| Compound | Space group | System | Functional | Ionization potential [eV] |
|---|---|---|---|---|
| C$_{12}$H$_{14}$N$_{6}$Ni | P-1, triclinic | (1-10) face, from the bulk band edges | ML-hybrid DFT (HSE06) | 5.7 |
| YSi$_{2}$N$_{3}$ | Pba2, orthorhombic | (111) face, from the bulk band edges | ML-hybrid DFT (HSE06) | 4.7 |